Surrogate-model predictions

Q: What does surrogate HSE06 give for As on Si's site next to Li on Si's site in alpha-quartz SiO2 in P3221 (remark: shallow levels aren't counted)?
A: The transition level above valence band (0/-1) is 2.85 eV.